amorphous C10H17N48W25 (ρ = 2.278 g/cm³) by ML-r2SCAN (remark: a learned potential made the glass) -> static dielectric constant 12.0
amorphous Hf33Sb31Se36 by ML-r²SCAN+rVV10 (remark: a learned potential made the glass) -> formation energy -0.76 eV/atom